To the reader: each result here is what a machine-learned model estimates the named functional would give, not a calculation or measurement. Some random noise has been added.

The predicted interfacial work of separation (both surfaces relaxed, impurity retained by the one that binds it more strongly) for Au (001) bonded to CaWO4 (001) with 3.7 atoms/nm² of S in between (remark: not checked against measurements), using ML-r2SCAN meta-GGA, is 0.1 J m⁻².
The relaxed separation work (lower of the values for leaving the impurity on the film or on the substrate) that ML-r2SCAN meta-GGA assigns to the Ni (111)/AlN (10-10) interface with 4.9 atoms of F per square nanometre (remark: not checked against measurements) is 1.40 J m⁻².
The ML-r2SCAN+rVV10 number for the relaxed work of separation (impurity left on the energetically preferred surface) of the Zn (0001)/YF3 (010) interface after the addition of Mn at a coverage of 1/3 ML (remark: this method failed a lab check: a work of adhesion's change between two substrates) is about 0.2 J m⁻².
Based on ML-r2SCAN+rVV10, the interfacial work of separation for Ce (111) on MoB (110) with 1.3e15 H atoms per square centimetre between them (remark: this method has passed no lab check, and failed one on pairs that react) is estimated at about 2.67 J m⁻².
Entry for an overlayer of Ta (110) on MgO (110) with a sheet density of 4.6e14 H atoms per cm² at the buried interface (remark: not checked against measurements): ML-r2SCAN meta-GGA work of separation (relaxed, with the impurity staying on whichever surface gives the lower energy) = 1.52 J m⁻².
The predicted work of separation after relaxation for Sn (100) bonded to W-ended W2B (001) with Zr at 7.0 atoms per nm² in between (remark: this method has passed no lab check, and failed one on pairs that react), using ML-r2SCAN+rVV10, is about 2.9 J m⁻².
Result for Au (111) deposited over H at 0.14 monolayer coverage on B-ended ReB2 (0001) (remark: not checked against measurements), ML-r2SCAN meta-GGA level, work of separation (relaxed separated slabs minus the joined interface, per unit area, with the impurity on its preferred side): 0.7 J m⁻².
Entry for a film of Cu (001) on Pd2Si (11-21) with F at 0.19 monolayer coverage at the interface (remark: this method has passed no lab check, and failed one on pairs that react): ML-r2SCAN+rVV10 relaxed work of adhesion = 1.81 J m⁻².
The ML-r2SCAN meta-GGA result for the work of separation (relaxed separated slabs minus the joined interface, per unit area, with the impurity on its preferred side) of Ag (111) in contact with α-cristobalite-structured SiO2 (111) across an interface containing Cl at an areal density of 10.5 nm^-2 (remark: not checked against measurements) is 0.1 J m⁻².
Density functional theory with ML-r2SCAN meta-GGA puts the interfacial work of separation for Cu (001) on Al-ended V2AlC (0001) with 4.0 H atoms per square nanometre between them (remark: not checked against measurements) at about 2.5 J m⁻².
With the ML-r2SCAN meta-GGA functional, the relaxed separation work (lower of the values for leaving the impurity on the film or on the substrate) for the Ga (010)-on-4H-structured SiC (11-20) interface carrying a sheet density of 1.4e15 Mg atoms per cm² (remark: not checked against measurements) works out to about 1.78 J m⁻².
The ML-r2SCAN meta-GGA number for the relaxed separation energy per unit area of Ag (001) on MoB2 (10-14) with Si at a dose of 1.3e15 cm^-2 where the two meet (remark: not checked against measurements) is 1.4 J m⁻².
The ML-r2SCAN meta-GGA value of the separation energy per unit area (after relaxation, impurity kept on the side that minimizes the energy) for Ag (111) on ReB2 (11-20) with O impurities at 1.1e15 cm⁻² between them (remark: not checked against measurements) is 0.78 J m⁻².
